ML estimates for materials that may not exist (not simulated directly).

At the ML-DFT (r2SCAN) level, AgMnOTe (space group P4/nmm) shows an ω$_{p}$ of 3.34 eV.
According to ML-DFT (r2SCAN), Ti$_{5}$MoIn$_{2}$ intermetallic (space group I4/mmm) has an electrical resistivity at 300 K of 72 micro-ohm cm.
At the ML-HSE06 + SOC level, the junction between Ge and GaAs$_{0.5}$Sb$_{0.5}$, pseudomorphic on Si$_{0.75}$Ge$_{0.25}$(110) (remark: this method failed a lab check) shows a conduction band step from Ge to GaAs$_{0.5}$Sb$_{0.5}$ of -0.05 eV.
According to ML-DFT (r2SCAN), the (001) surface of YZnIn$_{2}$ intermetallic (space group P4/mmm) has a workfunction of 3.87 eV.
At the ML-DFT (r2SCAN) level, Al$_{23}$Tl$_{9}$H$_{2}$Pb$_{3}$O$_{43}$ (space group R3c) shows an average electron effective mass of 1.15 m_0.
At the ML-r2SCAN+rVV10 level, the (010) surface of Ag2BiAlS4 (space group Pmn21) (from the bulk band edges) shows a valence band maximum below the vacuum level of 5.78 eV.
According to ML-DFT (r2SCAN), Sc in Pt at 750 K has a Gibbs free energy of grain boundary segregation of -0.12 eV.
At the ML-r2SCAN+rVV10 with HSE06 band edges level, 1L WS$_{2}$/CoSi$_{2}$ (110) (remark: this method failed a lab check) shows an n-type Schottky barrier of 0.79 eV.
At the ML-r2SCAN+rVV10 level, 1L HfSe$_{2}$/Au (100) shows an unrelaxed W$_{sep}$ of 0.66 J/m^2.
At the ML model of the study of adsorption in HSE06 (starting from r2SCAN's structures) level, the (10$\bar{1}$3) surface of Li$_{4}$O (lithium oxide) (space group P$\bar{3}$m1) shows a HSE06-calculated hydrogen adsorption energy ΔE_H of -0.71 eV.
At the ML model of a learned potential level, amorphous Ge30Ga28Si42 shows a density of 4.34 g/cm^3.
According to ML-DFT (r2SCAN), amorphous Se-Si-Ge (12 at.% Si and 7 at.% Ge, balance Se) (remark: a learned potential made the glass) has a low-frequency dielectric constant of 7.02.
According to ML-DFT (r2SCAN), Na$_{3}$TlY$_{4}$Se$_{2}$S$_{6}$ (space group R$\bar{3}$m) has an optical permittivity ε$_{opt}$ of 5.42.
At the ML-r2SCAN+rVV10 level, SiNF (space group R3m) shows a m$_{h}$* of 1.44 m_0.
At the ML-r2SCAN+rVV10 with HSE06 band edges level, P6$_{3}$mc CdS (10$\bar{1}$0) with a P2$_{1}$2$_{1}$2$_{1}$ ZnO$_{2}$H$_{2}$ (001) overlayer shows a valence band step from CdS to ZnO$_{2}$H$_{2}$ of -1.45 eV.
At the ML-DFT (r2SCAN) level, SrZn$_{2}$As$_{2}$ (strontium zinc arsenide) (space group Pnma) shows an isotopically pure average lattice thermal conductivity at 300 K (r2SCAN, BTE) of 1.96 W m-1 K-1.